Output of a DFT surrogate for real and hypothetical materials (not simulated directly):

[ML-DFT-r2SCAN] Cu2Mo9N4 [I-4m2]: resistivity at 300 K = 58 μΩ cm
[ML-DFT-r2SCAN] AuInBiAs [P-3m1]: resistivity at 300 K = 43 μΩ cm
[ML-DFT-r2SCAN] Lu2Hf12Nb4B6C15 [Fmmm]: resistivity at 300 K = 29 μΩ cm
[ML-DFT-r2SCAN] Zr2Sc3V3B2 [P1]: resistivity at 300 K = 184 μΩ cm
[ML-DFT-r2SCAN] Pd3Al [P4/mbm]: resistivity at 300 K = 11 μΩ cm
[ML-PBEsol + spin-orbit coupling] Zr5SiSn3 [P6_3/mcm]: resistivity at 300 K = 58 μΩ cm
[ML-DFT-r2SCAN] Zr2TiZnC [P4/mmm]: resistivity at 300 K = 46 μΩ cm
[ML-DFT-r2SCAN] Th4TaAs5 [I4/m]: resistivity at 300 K = 33 μΩ cm
[ML-DFT-r2SCAN] SrRh4Ge12 [Im-3]: resistivity at 300 K = 120 μΩ cm
[ML-DFT-r2SCAN] Ca3SmGe4Ru4Rh3 [Cc]: resistivity at 300 K = 70 μΩ cm
[ML-DFT-r2SCAN] LiTiHg2 [Fm-3m]: resistivity at 300 K = 36 μΩ cm
[ML-DFT-PBEsol] Ba2Ca3LaCo2Si8 [C2]: resistivity at 300 K = 110 μΩ cm
[ML-DFT-r2SCAN] Ta2V8Pd3S22 [Pa-3]: resistivity at 300 K = 197 μΩ cm
[ML-DFT-r2SCAN] CuZn2SnSe4 [R3m]: resistivity at 300 K = 84 μΩ cm
[ML-DFT-r2SCAN] LiFe2Pd2 [I4/mmm]: resistivity at 300 K = 6 μΩ cm
[ML-DFT-r2SCAN] Na2YO2 [P-3m1]: resistivity at 300 K = 7 μΩ cm
[ML-DFT-PBEsol] Zr3SbN [C2/c]: resistivity at 300 K = 81 μΩ cm
[ML-DFT-PBEsol] Y6NiS5 [C2/m]: resistivity at 300 K = 58 μΩ cm
[ML-DFT-r2SCAN] ordered Hf0.5Ti1.5C [Amm2]: resistivity at 300 K = 27 μΩ cm
[ML-DFT-r2SCAN] CaY15Cu2 [Amm2]: resistivity at 300 K = 182 μΩ cm
[ML-DFT-r2SCAN] Sr9Al6Cu17Sn14 [P4/nmm]: resistivity at 300 K = 22 μΩ cm
[ML-DFT-r2SCAN] Sc8N7 [Fm-3m]: resistivity at 300 K = 20 μΩ cm
[ML-PBEsol + spin-orbit coupling] HfPrIr [P4/nmm]: resistivity at 300 K = 53 μΩ cm
[ML-PBEsol + spin-orbit coupling] Ag3As [Pmm2]: resistivity at 300 K = 21 μΩ cm
[ML-DFT-PBEsol] Al3In6Sn2GeTe18 [P-1]: resistivity at 300 K = 157 μΩ cm
[ML-DFT-PBEsol] GdNiGe2 [Cmcm]: resistivity at 300 K = 28 μΩ cm
[ML-DFT-PBEsol] Sc2NiIn [P4/mmm]: resistivity at 300 K = 23 μΩ cm
[ML-DFT-r2SCAN] ErHgIn2 [P1]: resistivity at 300 K = 27 μΩ cm
[ML-DFT-PBEsol] Ni4AuGa3 [R-3]: resistivity at 300 K = 17 μΩ cm
[ML-PBEsol + spin-orbit coupling] Cu3Si [C2/m]: resistivity at 300 K = 6 μΩ cm
[ML-DFT-r2SCAN] Ca2NiIn [P21/m]: resistivity at 300 K = 36 μΩ cm
[ML-DFT-r2SCAN] Zr6OC [R32]: resistivity at 300 K = 154 μΩ cm